Estimated by a model fitted to DFT

crystal	space group	system	method	migration barrier [eV]
hexagonal beryllium oxide	P6$_{3}$mc, hexagonal	Re interstitial migration, wurtzite, +1 charge state	estimated DFT (r2SCAN)	1.79